Compound  Space group  Case  Functional  Ionization potential (IP) [eV]
ZnWO$_4$ (zinc tungsten oxide)  P2$_1$/c, no. 14  (001) surface  ML-r2SCAN+rVV10  7.50
SrB2O4  C2/c  (100) surface  ML-r2SCAN meta-GGA  6.17
Ca$_2$SeS(112)  P$\bar{4}$m2, no. 115  -  ML-r2SCAN+rVV10  5.27
KGd(CO3)2  C2/c  (112) surface  ML-r2SCAN+D4  6.24
VAsO4  I41/amd  (101) surface  ML-r2SCAN+rVV10  6.27
AlSbO$_4$ (aluminium antimonate)  Cmmm, no. 65  (100) surface  ML-r2SCAN meta-GGA  7.84
KMoTcO$_7$(100)  Pnnm, no. 58  -  ML-r2SCAN+U+rVV10  7.54
Ca$_5$SrBi$_4$O$_{12}$(010)  Cmmm, no. 65  -  ML-r2SCAN meta-GGA  4.42